Neural-network predictions for known or invented materials.

## triclinic Cs2Nd3Te4As7 (space group P-1, No. 2), at 300 K
ML-r²SCAN results
anharmonic phonon linewidth as a percentage of phonon frequency (weighted by heat capacity): 2.2

## Ba4PaIr3O12 (space group R-3m), at 300 K
ML-r²SCAN results
anharmonic phonon linewidth as a percentage of phonon frequency (weighted by heat capacity): 2.2

## MgTaOsAl (space group F-43m), at 300 K
ML-r²SCAN results
anharmonic phonon linewidth as a percentage of phonon frequency (weighted by heat capacity): 0.7

## cubic NaZnF3 (sodium zinc fluoride) (space group Pm-3m, No. 221), at 300 K
ML-r2SCAN+U results
anharmonic phonon linewidth as a percentage of phonon frequency (weighted by heat capacity): 7.9

## orthorhombic Ba2SnTeO6 (space group Pnma, No. 62), at 300 K
ML-r²SCAN results
anharmonic phonon linewidth as a percentage of phonon frequency (weighted by heat capacity): 5.1

## Na7Yb7Ge8B4CO34 (space group Pnma), at 300 K
ML-r²SCAN results
anharmonic phonon linewidth as a percentage of phonon frequency (weighted by heat capacity): 2.4

## monoclinic Li2TiOS2 (space group P21/c, No. 14), at 300 K
ML-r²SCAN results
anharmonic phonon linewidth as a percentage of phonon frequency (weighted by heat capacity): 4.0

## orthorhombic Li3PO4 (lithium phosphate) (space group Pmn21, No. 31), at 300 K
ML-r²SCAN results
anharmonic phonon linewidth as a percentage of phonon frequency (weighted by heat capacity): 1.1